ML estimates for real and hypothetical materials (not first-principles results):

ML-r²SCAN with hybrid band edges run on a-Mg₀.₇Nb₀.₃O₁.₄₅/GaN (remark: a learned potential made the glass; this method failed a lab check) finished: CBO (barrier for electrons) = 1.18 eV